formula  method  remark  hole barrier from the first layer into the second [eV]
InGaAs (25% In)/InAlP (18.75% In) heterostructure, (001) orientation, at the in-plane lattice constant of GaSb  ML-HSE06 + SOC  this method failed a lab check  0.58
In0.6875Ga0.3125As0.5625P0.4375/In0.5Al0.5As0.625Sb0.375 heterostructure, (001) orientation, at the in-plane lattice constant of InP  ML-HSE06 + SOC  this method failed a lab check  -0.42
AlGaSb (18.75% Al)/ZnO heterostructure, (0001) orientation, at the in-plane lattice constant of Cd0.1875Zn0.8125O  ML-HSE06 + SOC  this method failed a lab check  1.80
ZnCdSe (25% Zn)/Cd0.125Mg0.875Se0.4375Te0.5625 heterostructure, (001) orientation, at the in-plane lattice constant of CdTe  ML-HSE06 + SOC  this method failed a lab check  0.23
CdSTe (25% Te)/MgTe heterostructure, (110) orientation, at the in-plane lattice constant of InP  ML-HSE06 + SOC  this method failed a lab check  -0.28
In0.25Al0.75As0.125P0.875/InAlP (68.75% In) heterostructure, (001) orientation, at the in-plane lattice constant of GaAs0.9375Sb0.0625  ML-HSE06 + SOC  this method failed a lab check  -0.14
InGaAs (43.75% In)/In0.375Al0.3125Ga0.3125As heterostructure, (001) orientation, at the in-plane lattice constant of In0.25Al0.75As  ML-HSE06 + SOC  this method failed a lab check  0.19
Pt/AlAs on GaAs(001)  ML-HSE06 + SOC  this method failed a lab check  0.04
InGaAs (25% In)/AlAsSb (18.75% Sb) heterostructure, (001) orientation, at the in-plane lattice constant of InP  ML-HSE06 + SOC  this method failed a lab check  0.31
HgCdTe (31.25% Hg)/CdSTe (87.5% Te) heterostructure, (110) orientation, at the in-plane lattice constant of CdTe  ML-HSE06 + SOC  this method failed a lab check  0.20
In0.125Al0.875As0.8125P0.1875/Al0.625Ga0.375As0.8125P0.1875 heterostructure, (001) orientation, at the in-plane lattice constant of GaAs  ML-HSE06 + SOC  this method failed a lab check  -0.12
InAlN (18.75% In)/AlGaN (81.25% Al) heterostructure, (0001) orientation, at the in-plane lattice constant of AlN  ML-HSE06 + SOC  this method failed a lab check  0.45
InAlSb (37.5% In)/MgSeTe (75% Te) heterostructure, (001) orientation, at the in-plane lattice constant of ZnTe  ML-HSE06 + SOC  this method failed a lab check  1.44
InGaAs (18.75% In)/Ge heterostructure, (001) orientation, at the in-plane lattice constant of InP  ML-HSE06 + SOC  this method failed a lab check  -0.53
ZnSSe (87.5% Se)/GeSn (12.5% Sn) heterostructure, (001) orientation, at the in-plane lattice constant of Ge  ML-HSE06 + SOC  this method failed a lab check  -1.72
In0.375Al0.0625Ga0.5625P/GaAs heterostructure, (001) orientation, at the in-plane lattice constant of In0.125Ga0.875As  ML-HSE06 + SOC  this method failed a lab check  -0.43
Al0.5625Ga0.4375N/In0.25Al0.4375Ga0.3125N on ZnO(0001)  ML-HSE06 + SOC  this method failed a lab check  -0.19
InAlAs (75% In)/In0.1875Al0.5Ga0.3125As0.4375P0.5625 heterostructure, (001) orientation, at the in-plane lattice constant of GaAs  ML-HSE06 + SOC  this method failed a lab check  0.62
InAs0.75Sb0.25/In0.875Al0.0625Ga0.0625P on GaP0.1875Sb0.8125(001)  ML-HSE06 + SOC  this method failed a lab check  0.72
In0.3125Ga0.6875P0.5625Sb0.4375/GaAsSb (93.75% Sb) heterostructure, (110) orientation, at the in-plane lattice constant of In0.5Al0.5As  ML-HSE06 + SOC  this method failed a lab check  -0.61
In0.0625Al0.9375P/Al0.9375Ga0.0625As0.875Sb0.125 on Zn0.4375Mg0.5625Se(001)  ML-HSE06 + SOC  this method failed a lab check  -0.49
SiGe (18.75% Ge)/SiGe (62.5% Ge) heterostructure, (001) orientation, at the in-plane lattice constant of Ge0.90625Sn0.09375  ML-HSE06 + SOC  this method failed a lab check  -0.20
InGaAs (18.75% In)/Hg0.125Cd0.3125Mg0.5625S heterostructure, (110) orientation, at the in-plane lattice constant of GaAs  ML-HSE06 + SOC  this method failed a lab check  1.86
InGaP (50% In)/ZnMgSe (93.75% Zn) heterostructure, (001) orientation, at the in-plane lattice constant of InP  ML-HSE06 + SOC  this method failed a lab check  0.46
GaSb/GaAsP (31.25% P) heterostructure, (001) orientation, at the in-plane lattice constant of In0.8125Al0.1875P  ML-HSE06 + SOC  this method failed a lab check  0.88
In0.1875Al0.8125As0.4375Sb0.5625/GaSb heterostructure, (001) orientation, at the in-plane lattice constant of GaSb  ML-HSE06 + SOC  this method failed a lab check  -0.55
In0.8125Ga0.1875Sb0.0625P0.9375/InGaP (62.5% In) heterostructure, (001) orientation, at the in-plane lattice constant of InP  ML-HSE06 + SOC  this method failed a lab check  0.00
In0.75Ga0.25As/InAs0.875Sb0.125 on InAs(001)  ML-HSE06 + SOC  this method failed a lab check  -0.09
In0.1875Ga0.8125As0.8125Sb0.1875/In0.1875Al0.8125As0.1875Sb0.8125 heterostructure, (001) orientation, at the in-plane lattice constant of GaSb  ML-HSE06 + SOC  this method failed a lab check  0.20
AlAsP (25% P)/CdMgS (56.25% Cd) heterostructure, (001) orientation, at the in-plane lattice constant of Hg0.5625Zn0.4375Se  ML-HSE06 + SOC  this method failed a lab check  1.40
In0.125Al0.25Ga0.625As0.5625Sb0.4375/In0.75Al0.0625Ga0.1875As heterostructure, (001) orientation, at the in-plane lattice constant of InAs  ML-HSE06 + SOC  this method failed a lab check  0.28
In0.3125Al0.6875As0.9375P0.0625/InAlAs (81.25% In) heterostructure, (110) orientation, at the in-plane lattice constant of Ge0.90625Sn0.09375  ML-HSE06 + SOC  this method failed a lab check  -0.47